Estimates, from a fitted model

For each compound: ML-estimated volume per atom [Å³]; ML-estimated polycrystalline shear modulus [gigapascals]; ML-estimated enthalpy of formation [eV per atom]; ML-estimated thermal conductivity [W/(m K)]
Tb3B2Cl3O6 15.0, 39, -3.2, 2.75
Y4Zn5Si6 18.5, 63, -0.60, 19.8
K3La2B3O9 14.5, 26, -3.0, 1.89
Rb2Ga2Se3 30, 11, -1.1, 0.97
Ba2H6Te4O4F 17.9, 12, -1.3, 1.11
TiN5O14 12.9, 12, -0.64, 1.90
CuAg(SN4)2 14.7, 12, 0.53, 1.73
ZnH7C5N2ClO4 10.7, 9, -0.58, 1.39